Predictions of a model fitted to DFT for possibly hypothetical materials.

crystal	symmetry	functional	electronic dipole polarizability [Å³ per formula unit]
Na2P2S6	Immm	ML-r2SCAN and r2SCAN+rVV10	19.6
Ba11As4Se5	C2, No. 5	ML-r²SCAN	85
KHf(CO3)(OH)2	Cmcm, No. 63	ML-r²SCAN	11.7
InCrO4F	C2/m, No. 12	ML-HSE	10.5
lithium silver zirconium oxide LiAg3Zr2O6	C2/m, No. 12	ML-HSE	22.4
sodium holmium fluoride Na14Ho13F53	P1, No. 1	ML-r²SCAN	48.7
SnCrP2O7	P1, No. 1	ML-HSE	15.0
lead manganese oxide PbMn2O6	P-31m, No. 162	ML-HSE	16.1